Surrogate-model predictions

We ran ML-predicted DFT (r2SCAN) on interstitial chromium (Cr_i) diffusion in rutile tin dioxide (P42/mnm) (+4 charge state) and found that its migration barrier is 1.44 eV. We ran ML-predicted hybrid DFT (HSE06) on phosphorus replacing hafnium complexed with magnesium replacing hafnium in monoclinic hafnium oxide (P21/c) and found that its binding energy (positive if they attract) (Fermi level at mid-gap) is 0.96 eV. When tellurium replacing nitrogen complexed with antimony replacing gallium in wurtzite gallium nitride is calculated with ML-predicted hybrid DFT (HSE06), the binding energy (positive if they attract) (between neutral defects) is -0.67 eV. We ran surrogate DFT (r2SCAN) on Ag migration by the vacancy mechanism in Si (Fd-3m) (diamond-cubic, on Si's site, paired with a vacancy of Si, charge 0) and found that its migration barrier is 1.39 eV. We ran ML-hybrid DFT (HSE06) on interstitial arsenic (As_i) diffusion in diamond-cubic carbon (Fd-3m) (-1 charge state) and found that its migration barrier is 5 eV. We ran estimated hybrid DFT (HSE06) on beryllium at an interstitial site complexed with carbon replacing oxygen in monoclinic HZO (HfZrO4) (Pc) (ordered alloy phase) (remark: shallow levels aren't counted) and found that its transition level above valence band (0/-2) is 5.05 eV. When tin replacing carbon complexed with scandium replacing silicon in 4H-silicon carbide is calculated with surrogate hybrid DFT (HSE06) (remark: shallow levels aren't counted), the transition level above valence band (+2/+1) is 0.26 eV. We ran ML-predicted DFT (r2SCAN) on Cu migration by the interstitial mechanism in Sc2O3 (Ia-3) (bixbyite, charge +2) and found that its migration barrier is 1.14 eV. We ran estimated DFT (r2SCAN) on interstitial nickel (Ni_i) diffusion in wurtzite aluminum nitride (P63mc) (+1 charge state) and found that its migration barrier is 1.01 eV. When strontium replacing zinc complexed with magnesium replacing zinc in zincite (zinc oxide) is calculated with ML-hybrid DFT (HSE06), the binding energy (positive if they attract) (Fermi level at the conduction band's bottom) is -0.01 eV. We ran ML-predicted hybrid DFT (HSE06) on manganese replacing aluminum complexed with iron replacing aluminum in α-alumina (remark: shallow levels aren't counted) and found that its transition level above valence band (-2/-3) is 7.74 eV. When interstitial molybdenum (Mo_i) diffusion in zircon-type hafnium silicate (I41/amd) (+1 charge state) is calculated with ML-predicted DFT (r2SCAN), the migration barrier is 0.9 eV.